Within ML-r²SCAN, Au2CdAl [P4/mmm] is found to have a σ_abs/V for a small spherical nanoparticle in water at λ = 400–700 nm of 8.6 μm²/μm³.
SrAl3BBi [P63/mmc] was studied in ML-r²SCAN, where its σ_abs/V for a small spherical nanoparticle in water at λ = 400–700 nm equals 11 μm²/μm³.
Within ML-r²SCAN, MoRuReAl [Imm2, no. 44] is found to have a σ_abs/V for a small spherical nanoparticle in water at λ = 400–700 nm of 7.2 μm²/μm³.
GaLa2N [Cmcm, no. 63] was studied in ML-r²SCAN, where its σ_abs/V for a small spherical nanoparticle in water at λ = 400–700 nm equals 21 μm²/μm³.
CuAu3AlGa [P21/m] was studied in ML-r²SCAN, where its σ_abs/V for a small spherical nanoparticle in water at λ = 400–700 nm equals 14 μm²/μm³.
Within ML-r²SCAN, ordered Hf0.25Ti0.75Fe [P4/mmm, no. 123] is found to have a σ_abs/V for a small spherical nanoparticle in water at λ = 400–700 nm of 6.9 μm²/μm³.
Within ML-r²SCAN, Rh4Zr3Ge4 [Immm, no. 71] is found to have a σ_abs/V for a small spherical nanoparticle in water at λ = 400–700 nm of 12 μm²/μm³.
Within ML-r²SCAN, VTi2Hf [P4/mmm, no. 123] is found to have a σ_abs/V for a small spherical nanoparticle in water at λ = 400–700 nm of 13 μm²/μm³.
Ba2Pd6P3 [P-62m] was studied in ML-r²SCAN, where its σ_abs/V for a small spherical nanoparticle in water at λ = 400–700 nm equals 17 μm²/μm³.
Within ML-r²SCAN, Li3La4Zn3Ga3Cu [Pmmm] is found to have a σ_abs/V for a small spherical nanoparticle in water at λ = 400–700 nm of 19 μm²/μm³.
Within ML-r²SCAN, Al4Cu3 [Ia-3d, no. 230] is found to have a σ_abs/V for a small spherical nanoparticle in water at λ = 400–700 nm of 8.0 μm²/μm³.
Within ML-r²SCAN, Si4Rh3Ga [Pmm2, no. 25] is found to have a σ_abs/V for a small spherical nanoparticle in water at λ = 400–700 nm of 9 μm²/μm³.
Within ML-r²SCAN, N4Nb3Au [Pmmm] is found to have a σ_abs/V for a small spherical nanoparticle in water at λ = 400–700 nm of 18 μm²/μm³.
Within ML-r²SCAN, Zr2Sc3Co28B2H6 [P4mm] is found to have a σ_abs/V for a small spherical nanoparticle in water at λ = 400–700 nm of 14 μm²/μm³.
Within ML-r²SCAN, Ga2AgPtLa [P4/nmm, no. 129] is found to have a σ_abs/V for a small spherical nanoparticle in water at λ = 400–700 nm of 26 μm²/μm³.
scandium hexaboride (ScB6) [Pm-3m, no. 221] was studied in ML-r²SCAN, where its σ_abs/V for a small spherical nanoparticle in water at λ = 400–700 nm equals 11 μm²/μm³.